Neural-network predictions for possibly hypothetical materials

Calculations on orthorhombic SrSi6N8(100) contacted by monoclinic MoTe2(001) with ML-r2SCAN+rVV10 with HSE06 band edges (remark: this method failed a lab check) yield a ΦBn of 2.00 eV. Calculations on trigonal GeO2(10-10) contacted by orthorhombic Ga(100), lattice match 2 with ML-r2SCAN+rVV10 with HSE06 band edges (remark: this method failed a lab check) yield a ΦBn of 1.52 eV. Calculations on tetragonal ZnP2(001) contacted by hexagonal Ti(0001) with ML-r2SCAN+rVV10 with HSE06 band edges (remark: this method failed a lab check) yield a ΦBn of 0.82 eV. With ML-r2SCAN+rVV10 with HSE06 band edges, we obtain for InSe(0001) (P63/mmc) contacted by cubic HfRu(110) (remark: this method failed a lab check) a ΦBn of 0.49 eV. Calculations on tetragonal MgF2(110) contacted by hexagonal MoC(11-20) with ML-r2SCAN+rVV10 with HSE06 band edges (remark: this method failed a lab check) yield a ΦBn of 2.69 eV. With ML-r2SCAN+rVV10 with HSE06 band edges, we obtain for cubic La2Zr2O7(110) contacted by orthorhombic Ru4Si3(010) (remark: this method failed a lab check) a ΦBn of 2.06 eV. With ML-r2SCAN+rVV10 with HSE06 band edges, we obtain for orthorhombic Te2SO7(110) contacted by cubic YbPd(110) (remark: this method failed a lab check) a ΦBn of 1.75 eV. Calculations on P63/mmc Dy(0001) on Fm-3m MgO(100) with ML-r2SCAN+rVV10 with HSE06 band edges (remark: this method failed a lab check; 4f levels left out) yield a ΦBn of 1.80 eV.